Estimated by a model fitted to DFT

Formula  Theory  Remark  W_sep [J m-2]
P3221 SiO2(01-11) on P3121 GaPO4(10-12)  estimated r²SCAN+rVV10  -  1.94
C2/m TaAs2(20-1) on Fm-3m Ir2P(110)  estimated r²SCAN+rVV10  -  2.51
TaN(10-10) (P-6m2) covered by LaPd3(111) (Pm-3m)  estimated r²SCAN+rVV10  -  1.89
YSi2(11-20) (P6/mmm) covered by V5Si3(100) (I4/mcm)  estimated r²SCAN+rVV10  -  3.31
P-6m2 TaN(10-11) on Pm-3m LuPd(110)  estimated r²SCAN+rVV10  -  3.13
W5Si3(110) (I4/mcm) covered by RuAl(110) (Pm-3m)  estimated r²SCAN+rVV10  -  4.73
P63/mmc Tm(0001) on P63/mmc Ti3AlC2(0001)  estimated r²SCAN+rVV10  -  3.26
Pca21 HfO2(210) on C2/c Ta2O5(100)  estimated r²SCAN+rVV10  -  2.09
HfIr3(100) (Pm-3m) covered by TbAs(100) (Fm-3m)  estimated r²SCAN+rVV10  -  3.78
Si(111) (Fd-3m) covered by CaMoO4(112) (I4_1/a)  estimated r²SCAN+rVV10  -  1.47
interface between Pd(001) and rock salt-structured LiCl(001)  estimated r²SCAN+rVV10  this method failed a lab check: a work of adhesion's change between two substrates  0.61
P63/mmc Hf(0001) on R3c BiAlO3(11-20)  estimated r²SCAN+rVV10  this method failed a lab check: work of separation  4.34
Hf(0001) (P6_3/mmc) covered by VIr3(111) (Pm-3m)  estimated r²SCAN+rVV10  -  5.69
W2C(101) (Pbcn) covered by ZrSiS(001) (P4/nmm)  estimated r²SCAN+rVV10  -  2.03
P63/mmc Pt2Si3(10-10) on Cmcm LaRh(010)  estimated r²SCAN+rVV10  -  2.83
ZrO2(110) (Pca2_1) covered by Cu6Sn5(100) (C2/c)  estimated r²SCAN+rVV10  this method failed a lab check: work of separation  0.98
Cu2MgSiSe4(010) (Pmn2_1) covered by Sr4P2O(110) (I4/mmm)  estimated r²SCAN+rVV10  -  0.56
Im-3m Mo(111) on Cmcm AgCuS(001)  estimated r²SCAN+rVV10  this method failed a lab check: work of separation  3.22
AlGaN2(100) (Pmc2_1) [wurtzite (11-20)] covered by Zr(0001) (P6_3/mmc)  estimated r²SCAN+rVV10  this method failed a lab check: work of separation  3.27
P-6c2 BaTiSi3O9(0001) on Fd-3m C(111)  estimated r²SCAN+rVV10  -  2.6
Rb2SnCl6(110) (Fm-3m) covered by Li(110) (Im-3m)  estimated r²SCAN+rVV10  this method failed a lab check: work of separation  1.51
W2C(101) (Pbcn) covered by Os(0001) (P6_3/mmc)  estimated r²SCAN+rVV10  -  4.92
Na2Se(110) (Fm-3m) covered by ThTe(110) (Pm-3m)  estimated r²SCAN+rVV10  this method failed a lab check: work of separation  0.74
ThRh3(111) (Pm-3m) covered by ScB12(110) (Fm-3m)  estimated r²SCAN+rVV10  -  4.19